Machine-learning estimates for real and hypothetical materials (not simulated directly):

Calculations on La₂MgCu₂ (P4/mbm) with ML-r²SCAN yield a specific isochoric heat capacity cv at T = 298 K of 0.285 kJ/(kg K).
With ML-r²SCAN, we obtain for Pd₃GaBi₂ (Imm2) an elastic constant C33 of 135 GPa.
With ML-r2SCAN+rVV10 shifted to the HSE06 gap, we obtain for C12H13F2OP (Cc) a Δn (long-wavelength limit) of 0.129.
Calculations on NpPd7 (Fm-3m) with ML-r²SCAN yield an interband imaginary permittivity ε″ at 2 eV of 17.3.
Calculations on HoTaCo (P4/nmm) with ML-r²SCAN yield a lowest bulk plasmon energy of 16.0 eV.
With ML-r2SCAN+rVV10 with HSE06 band edges, we obtain for a silicon self-interstitial (Siᵢ) in Ca₂SiRh₄Se₁₀ (P3̄) (in the growth limit that most favours this defect) (remark: further charges may be stable) a formation energy at the VBM for charge state 0 of 2.86 eV.
With ML-r²SCAN, we obtain for Mg₅Ge₂O₈F₂ (P2₁/c) (T = 300 K) a wavenumber below which vibrational modes carry 90% of the heat current of 184 cm^-1.
With ML-HSE, we obtain for O on N's site in PNF2 (Cmc21) (remark: further charges may be stable) an Ec − ε(0/−1) of 3.46 eV.
With ML-r2SCAN+U, we obtain for KBa2Mo3Cl3F9 (R-3m) a mh* (ab plane) of 5.4 m_0.
Calculations on the Ni₃Si(110) [Pm3̄m]/ZrO₂(001) [P4₂/nmc] interface, fit 2 with ML-r2SCAN+rVV10 yield a shortest film–substrate distance of 1.85 Å.
Calculations on VRh15Mn24 (P3m1) with ML-r²SCAN yield a saturation magnetic polarisation Js of 0.007 T.
Calculations on AgAsO₄ (C2/c) (T = 300 K) with ML-r²SCAN yield a heat-capacity-weighted anharmonic linewidth (% of frequency) of 1.50.
Calculations on LaCsGeS4 (P21) with ML-r2SCAN+rVV10 and r2SCAN yield a square of the maximum thickness-mode electromechanical coupling factor of 2.16 %.
With ML-r²SCAN, we obtain for Nb2NiAuB (P4/mmm) a minimum unscreened plasma energy over polarizations of 3.13 eV.
Calculations on V₆AuAs₂Se₃ (C2/m) with ML-r²SCAN yield an interband imaginary permittivity ε″ at 1.25 eV of 18.5.
Calculations on NiCu₂Al₇ (P4/mnc) with ML-r²SCAN yield a mass density of 4.26 g/cm^3.